ML estimates for materials that may not exist (not calculations).

Compound & Space group & Case & Method & Remark & Result \\
\hline
Nb$_{2}$Pd$_{3}$Se$_{8}$ & Pbam & Ge$_\text{Se}$, growth conditions giving the lowest defect formation energy & ML-r²SCAN with HSE06 band edges & further charges may be stable & midgap formation energy 1.64 eV \\
Pa-3 PdSb2(100) on I4/mmm Ba2ZrO4(001) & - & - & ML-r²SCAN+rVV10 with HSE06 band edges & this method failed a lab check & Φ$_{Bn}$ 2.10 eV \\
amorphous Ga44As7Se49 & - & - & ML-r²SCAN with HSE06's shift & a learned potential made the glass; this method failed a lab check & predicted optical band gap E$_{g}$ from the Tauc plot 1.60 eV \\
La$_{6}$VTe$_{9}$ & P4/mmm & - & ML-r²SCAN, quasi-harmonic to first order & - & mean linear thermal expansion coefficient at 300 K from r2SCAN 11.9 ppm/°C \\
Tm24Co2B2Pd3 & Pmna & - & ML-r2SCAN meta-GGA & - & free-carrier plasma frequency 1.27 eV \\
Zr$_{6}$P$_{14}$SeO$_{39}$F$_{20}$ & P6$_{3}$/mmc & - & ML-r²SCAN+rVV10 & - & hole effective mass m$_{h}$* 8.4 m_0 \\
CdZn$_{3}$Te$_{4}$ & I$\bar{4}$2m & (1 1 0) surface & ML-r²SCAN+rVV10 & - & surface energy 0.41 J/m2 \\
KBaBi & Pnma & Va$_\text{Bi}$ & ML-r²SCAN with HSE06 band edges & further charges may be stable & transition level ε(+/0) measured from the VBM 1.24 eV \\
K4Ni3Si12P8 & Pm-3n & - & ML-r2SCAN meta-GGA & - & shear modulus μ 58 GPa \\
CsPb3Bi & I4mm & (100) surface & ML-RPBE & - & DFT-RPBE adsorption energy E$_{ads}$ of H 0.42 eV \\
AgBr & P-3m1 & (01-11) surface & ML-r²SCAN+rVV10 & - & surface energy 0.24 J/m2 \\
Mn$_{3}$Pt$_{12}$Ga & P4/mmm & - & ML-r2SCAN meta-GGA & - & formation energy from the elements -0.49 eV/atom \\
K$_{3}$Eu$_{2}$Mg$_{3}$P$_{5}$O$_{20}$ & R$\bar{3}$m & - & ML-TASK & - & predicted band gap 0.59 eV \\
Zr$_{2}$Ta$_{2}$Al$_{3}$ & P6/mmm & (11$\bar{2}$3) surface & ML-r2SCAN meta-GGA & - & workfunction 4.01 eV \\
RbH$_{2}$PO$_{4}$ & P2$_{1}$/m & (1 0 $\bar{2}$) surface, from the bulk band edges & ML-r2SCAN meta-GGA & - & E$_{vac}$ − E$_{VBM}$ 6.82 eV \\
Bi$_{2}$O$_{3}$ & P2$_{1}$/c & S$_\text{O}$, growth conditions giving the lowest defect formation energy & ML-r²SCAN with HSE06 band edges & further charges may be stable & midgap formation energy 1.59 eV \\